Rough figures, taken from calculations and perturbed at random

When Ca on Zr's site next to Ga on Zr's site in monoclinic ZrO2 (P21/c) is calculated with approximate HSE (remark: the host may rearrange around Ca_Zr–Ga_Zr(+1); a lower state of Ca_Zr–Ga_Zr(+1) may be missing; the host may rearrange around Ca_Zr–Ga_Zr(0)), the (1+/0) level relative to the valence band maximum is 1.15 eV.

We ran approximate HSE on a vacant oxygen site neighboring a lanthanum substitutional on hafnium in ordered Hf0.5Zr0.5O2 (Pc) (ordered alloy) and found that its (1−/2−) level relative to the valence band maximum is 4.98 eV.

We ran approximate HSE on Sc on Si's site next to Si on C's site in 4H-SiC (P63mc) and found that its (3+/1+) level relative to the valence band maximum is 0.92 eV.

We ran approximate HSE on C on Al's site next to C on Al's site in α-Al2O3 (R-3c) (remark: C_Al–C_Al(-4) may not be converged; C_Al–C_Al(-6) may not be converged) and found that its (4−/6−) level relative to the valence band maximum is 6.58 eV.

We ran approximate HSE on a vacant gallium site neighboring a cadmium substitutional on gallium in hexagonal GaN (remark: Cd_Ga–v_Ga(+1) can rearrange into a lower defect; the host may rearrange around Cd_Ga–v_Ga(+1); Cd_Ga–v_Ga(0) can rearrange into a lower defect; the host may rearrange around Cd_Ga–v_Ga(0); Cd_Ga–v_Ga can rearrange into a lower defect) and found that its (1+/0) level relative to the valence band maximum is 1.29 eV.

When a zirconium substitutional on hafnium neighboring a strontium substitutional on hafnium in baddeleyite-type HfO2 is calculated with approximate HSE, the (1−/2−) level relative to the valence band maximum is 1.02 eV.